* arsenolamprite (As), single germanium impurity atom: ML-r2SCAN+rVV10 E_sol relative to the pure solute element 0.24 eV
* In3CuZn4 (I4/mmm), (101) surface plane: an ML model of the study of adsorption in HSE06 (starting from r2SCAN's structures) Ead of S using HSE06 -0.66 eV